| compound | symmetry | system | theory | remark | result |
|---|---|---|---|---|---|
| LaFeOTe2 | P4/nmm, no. 129 | - | ML-r²SCAN+rVV10 | - | compression modulus 47.3 GPa |
| AlAs0.375P0.625/Al0.1875Ga0.8125P on GaAs(110) | - | - | ML-HSE06 with spin–orbit coupling | this method failed a lab check | Ev(AlAs0.375P0.625) - Ev(Al0.1875Ga0.8125P) -0.33 eV |
| amorphous 71SiO2–20.6Al2O3–8.4Y2O3 (mol%) | - | - | ML-r²SCAN with HSE06's shift | a learned potential made the glass; this method failed a lab check | predicted optical band gap Eg from the Tauc plot 6.54 eV |
| LaScO3(001) covered by CuZn(110) | - | - | ML-r²SCAN+rVV10 | this method failed a lab check | work of separation 1.13 J/m^2 |
| KInSiTe4 | I222, no. 23 | temperature: 300 | ML-r²SCAN | - | κL (avg., isotopically pure, 300 K, r2SCAN-BTE) 0.72 W/mK |
| Cd6Ga2Cu3SnS12 | Cm | - | ML-r²SCAN | - | shear modulus G 19.6 GPa |
| Sc2S3O12 | P-3m1, no. 164 | - | ML-r²SCAN | - | shear modulus G 31.1 GPa |
| Sc | I41/amd, no. 141 | dilute Pt impurity | ML-r²SCAN | - | ΔH_sol (elemental solute reference) -2.45 eV |
| amorphous SiO2/HfO2 with an oxide layer of 75% Nd and 25% Ra | - | - | ML-r²SCAN | a learned potential made the glass; this method failed a lab check; the HfO2 is largely crystalline | threshold voltage shift ΔVth -0.764 V |
| SrCaPrBiO6 | Pc, no. 7 | (010) facet | ML-r²SCAN | 4f levels left out | ionization energy 5.73 eV |
| Sr2TiP2Pt3 | P213, no. 198 | (100) facet | ML-r²SCAN | - | work function 3.43 eV |
| HfGeS | I-4 | - | ML-optB86b-vdW | - | enthalpy of formation -1.05 eV per atom |